Approximate values from a learned model for real and hypothetical materials (not calculations):

| Compound | Theory | Remark | Electron barrier from the first layer into the second [eV] |
|---|---|---|---|
| junction between In0.6875Ga0.3125As0.8125P0.1875 and Zn0.5Mg0.5S0.875Se0.125 on InP(001) | ML-HSE06+SOC | this method failed a lab check | 0.9 |